Machine-learning estimates, not calculations

Interstitial Mn (Mn_i) diffusion in gallium antimonide (charge state 0) was studied in surrogate DFT-r2SCAN, where its migration barrier equals 0.4 eV.

Within ML-estimated DFT-r2SCAN, interstitial B (B_i) diffusion in cuprous oxide [Pn-3m] (cuprite, charge state -1) is found to have a migration barrier of 1.13 eV.

The Ga-Ge pair (Ga_Mg–Ge_Mg) in magnesium oxide was studied in surrogate DFT-HSE06, where its binding energy Eb ((Ga_Mg-Ge_Mg)^3+ formed from Ga_Mg^+ + Ge_Mg^2+, > 0 is attractive) equals -0.65 eV.

The P-Cr pair (P_Si–Cr_i) in 3C-silicon carbide [F-43m] was studied in ML-DFT-HSE06, where its binding energy Eb ((P_Si-Cr_i)^3+ formed from P_Si^+ + Cr_i^2+, > 0 is attractive) equals -0.98 eV.